Machine-learning estimates for real and hypothetical materials (not calculations):

1. Si0.71875Ge0.28125/Si0.15625Ge0.84375 interface, (001) orientation, at the in-plane lattice constant of In0.625Al0.375As: ML-HSE06+SOC (remark: this method failed a lab check) valence band offset (Si0.71875Ge0.28125 relative to Si0.15625Ge0.84375) -0.3 eV
2. Al0.5625Ga0.4375As/germanium interface, (001) orientation, at the in-plane lattice constant of AlAs: ML-HSE06+SOC (remark: this method failed a lab check) valence band offset (Al0.5625Ga0.4375As relative to Ge) -0.9 eV
3. AlAs/Zn0.5625Cd0.4375S on AlP0.75Sb0.25(001): ML-HSE06+SOC (remark: this method failed a lab check) valence band offset (AlAs relative to Zn0.5625Cd0.4375S) 1.1 eV
4. In0.8125Ga0.1875As/InAs on InP(001): ML-HSE06+SOC (remark: this method failed a lab check) valence band offset (In0.8125Ga0.1875As relative to InAs) -0.1 eV
5. Al0.3125Ga0.6875P/Al0.125Ga0.875As0.8125P0.1875 interface, (110) orientation, at the in-plane lattice constant of GaAs: ML-HSE06+SOC (remark: this method failed a lab check) valence band offset (Al0.3125Ga0.6875P relative to Al0.125Ga0.875As0.8125P0.1875) -0.4 eV
6. Hg0.375Zn0.625S0.9375Se0.0625/GaAs0.75Sb0.25 on InP(110): ML-HSE06+SOC (remark: this method failed a lab check) valence band offset (Hg0.375Zn0.625S0.9375Se0.0625 relative to GaAs0.75Sb0.25) -1.1 eV
7. indium arsenide/In0.8125Al0.1875As0.875P0.125 interface, (001) orientation, at the in-plane lattice constant of InP: ML-HSE06+SOC (remark: this method failed a lab check) valence band offset (InAs relative to In0.8125Al0.1875As0.875P0.125) 0.2 eV
8. cadmium selenide/gallium antimonide interface, (001) orientation, at the in-plane lattice constant of In0.25Al0.75Sb: ML-HSE06+SOC (remark: this method failed a lab check) valence band offset (CdSe relative to GaSb) -1.4 eV
9. In0.125Al0.875As/In0.8125Al0.1875P interface, (001) orientation, at the in-plane lattice constant of GaAs: ML-HSE06+SOC (remark: this method failed a lab check) valence band offset (In0.125Al0.875As relative to In0.8125Al0.1875P) 0.1 eV
10. In0.3125Al0.6875N/Al0.5625Ga0.4375N interface, (0001) orientation, at the in-plane lattice constant of GaN: ML-HSE06+SOC (remark: this method failed a lab check) valence band offset (In0.3125Al0.6875N relative to Al0.5625Ga0.4375N) 0.3 eV
11. silicon/Si0.9375Ge0.0625 interface, (001) orientation, at the in-plane lattice constant of Al0.5Ga0.5P: ML-HSE06+SOC (remark: this method failed a lab check) valence band offset (Si relative to Si0.9375Ge0.0625) 0.0 eV
12. gallium phosphide/In0.0625Al0.8125Ga0.125As0.1875P0.8125 interface, (110) orientation, at the in-plane lattice constant of InP: ML-HSE06+SOC (remark: this method failed a lab check) valence band offset (GaP relative to In0.0625Al0.8125Ga0.125As0.1875P0.8125) 0.4 eV
13. In0.3125Ga0.6875As/In0.25Al0.75As interface, (001) orientation, at the in-plane lattice constant of GaP: ML-HSE06+SOC (remark: this method failed a lab check) valence band offset (In0.3125Ga0.6875As relative to In0.25Al0.75As) 0.5 eV
14. Zn0.75Mg0.25Te/InAs0.25P0.5625Sb0.1875 interface, (001) orientation, at the in-plane lattice constant of HgTe: ML-HSE06+SOC (remark: this method failed a lab check) valence band offset (Zn0.75Mg0.25Te relative to InAs0.25P0.5625Sb0.1875) -0.4 eV
15. GaAs0.1875P0.8125/Al0.25Ga0.75As0.875P0.125 on GaAs(001): ML-HSE06+SOC (remark: this method failed a lab check) valence band offset (GaAs0.1875P0.8125 relative to Al0.25Ga0.75As0.875P0.125) 0.0 eV
16. ZnS0.4375Te0.5625/MgS0.25Se0.75 interface, (001) orientation, at the in-plane lattice constant of Al0.625Ga0.375P: ML-HSE06+SOC (remark: this method failed a lab check) valence band offset (ZnS0.4375Te0.5625 relative to MgS0.25Se0.75) 1.6 eV